* ordered CdSnAs$_{0.5}$Sb$_{1.5}$ [C2], 300 K: ML-r²SCAN+rVV10 isotopically pure κ$_{ph}$ 4 W/(m K)
* Ba6GeO8 [Fm-3m]: ML-r²SCAN isotopically pure average lattice thermal conductivity at 300 K (r2SCAN, BTE) 1.7 W/(m K)
* Zr$_3$SnO$_8$ [C2]: ML-r²SCAN isotopically pure average lattice thermal conductivity at 300 K (r2SCAN, BTE) 6 W/(m K)
* Ta2O5 [P21/m], at 300 K: ML-r²SCAN+rVV10 isotopically pure κ$_{ph}$ 8 W/(m K)